Estimates, from a fitted model

# ML-estimated lattice constant a [Å]; ML-estimated Debye temperature [K]; ML-estimated total thermal conductivity [W/m·K]; ML-estimated highest phonon frequency [cm⁻¹]; ML-estimated formation enthalpy [eV per atom]
NaTlBr$_{4}$ (I4$_{1}$/a, No. 88) | 7.50, 114, 0.457, 215, -0.98
K4O6 (I-43d) | 7.71, 283, 1.67, 875, -1.08
Ni0.25Rb0.75H2 (P42/mnm) | 8.76, 216, 1.53, 1988, -0.21
NdCu2Ge2 (I4/mmm) | 4.127, 345, 35.7, 274, -0.56
NdSnIr (I4$_{1}$md, No. 109) | 7.50, 236, 6.8, 196, -0.84
Si$_{0.4}$La$_{0.6}$Pd$_{1.7}$P$_{2}$ (I4/mmm, No. 139) | 6.166, 308, 15.9, 490, -0.85
Ba$_{7}$B$_{12}$Co$_{12}$ (R$\bar{3}$m, No. 166) | 3.867, 332, 9.5, 703, -0.24
O$_{12}$Sr$_{3}$Te$_{2}$Zn$_{3}$ (I4$_{1}$32, No. 214) | 9.02, 381, 1.85, 756, -2.16
Rb$_{2}$Fe$_{2}$Te$_{3}$O$_{12}$ (P2$_{1}$3, No. 198) | 8.38, 352, 2.46, 843, -1.53
ScBa$_{4}$P$_{2}$ (P4$_{2}$/mnm, No. 136) | 8.66, 163, 0.81, 246, -0.89
KBW2O8 (P-3) | 7.51, 305, 2.30, 1292, -2.31
AlCo2Si (Fm-3m) | 5.599, 555, 38.5, 371, -0.55
Sc$_{3}$Ge (Pm$\bar{3}$m, No. 221) | 4.565, 371, 5.7, 265, -0.66
Ho$_{2}$MgSi$_{2}$ (P4/mbm, No. 127) | 7.21, 388, 17.0, 356, -0.75
Ce$_{3}$Ge$_{12}$Pd$_{4}$ (P6$_{3}$/mmc, No. 194) | 5.428, 259, 12.0, 249, -0.62
BaTb$_{2}$S$_{4}$ (I$\bar{4}$3d, No. 220) | 8.77, 273, 1.45, 320, -2.43